Machine-learning estimates, not calculations

crystal  space group  case  functional  result
monoclinic HfO₂  -  Ni(Hf)-Crᵢ complex  estimated DFT-HSE06  pair binding energy (isolated defects minus complex) for (Ni(Hf)–Crᵢ) (q = +1) formed from Ni(Hf) (q = -2) + Crᵢ (q = +3) 2.64 eV
2H-MoS2  P63/mmc  interstitial H next to interstitial N  surrogate DFT-HSE06  pair binding energy (isolated defects minus complex) for (Hᵢ–Nᵢ) (q = 0) formed from Hᵢ (q = +1) + Nᵢ (q = -1) 2.3 eV
2H-WS₂  P6₃/mmc  N(S)-Se(S) complex  ML-DFT-HSE06  pair binding energy (isolated defects minus complex) for (N(S)–Se(S)) (q = -1) formed from N(S) (q = -1) + Se(S) (q = 0) 0.04 eV
ceria (CeO₂)  -  Si(Ce)-Hᵢ complex  ML-estimated DFT-HSE06  pair binding energy (isolated defects minus complex) for neutral defects 1.07 eV
MgO  -  Nb(Mg)-Mnᵢ complex  estimated DFT-HSE06  pair binding energy (isolated defects minus complex) for (Nb(Mg)–Mnᵢ) (q = +4) formed from Nb(Mg) (q = +2) + Mnᵢ (q = +2) -1.31 eV
AlN  -  V(N)-V(N) complex  ML-DFT-HSE06  pair binding energy (isolated defects minus complex) for (V(N)–V(N)) (q = +1) formed from V(N) (q = 0) + V(N) (q = +1) 0.53 eV
monoclinic ZrO2  P21/c  Y on Zr's site next to interstitial Zr  ML-DFT-HSE06  pair binding energy (isolated defects minus complex) for (Y(Zr)–Zrᵢ) (q = +2) formed from Y(Zr) (q = -1) + Zrᵢ (q = +3) 0.9 eV
zircon (ZrSiO₄)  -  In(Zr)-Cᵢ complex  ML-predicted DFT-HSE06  pair binding energy (isolated defects minus complex) for (In(Zr)–Cᵢ) (q = -1) formed from In(Zr) (q = -1) + Cᵢ (q = 0) 0.29 eV
α-quartz SiO2  P3221  As on O's site next to Sb on Si's site  surrogate DFT-HSE06  pair binding energy (isolated defects minus complex) for (As(O)–Sb(Si)) (q = +2) formed from As(O) (q = +1) + Sb(Si) (q = +1) 0.16 eV
C-type Y₂O₃  -  Cl(O)-V(O) complex  estimated DFT-HSE06  pair binding energy (isolated defects minus complex) for (Cl(O)–V(O)) (q = +3) formed from Cl(O) (q = +1) + V(O) (q = +2) 0 eV
β-Ga₂O₃  C2/m  Mo(Ga)-Ti(Ga) complex  surrogate DFT-HSE06  pair binding energy (isolated defects minus complex) for neutral defects 0.05 eV
GaN  -  As(N)-Ti(Ga) complex  ML-estimated DFT-HSE06  pair binding energy (isolated defects minus complex) for neutral defects 0.29 eV
zinc-blende InP  F-43m  Ca on In's site next to Cd on In's site  ML-estimated DFT-HSE06  pair binding energy (isolated defects minus complex) for neutral defects 0.1 eV
Si  -  pair made of substitutional Al and substitutional vanadium  ML-DFT-HSE06  pair binding energy (isolated defects minus complex) for (Al(Si)–vanadium(Si)) (q = 0) formed from Al(Si) (q = -1) + vanadium(Si) (q = +1) 0.86 eV
Si2N2O  Cmc21  Cl on N's site next to Cu on Si's site  estimated DFT-HSE06  pair binding energy (isolated defects minus complex) for neutral defects 7.34 eV
GaSb  -  Mo(Ga)-Na(Ga) complex  ML-DFT-HSE06  pair binding energy (isolated defects minus complex) for Fermi level at the conduction band minimum -0.03 eV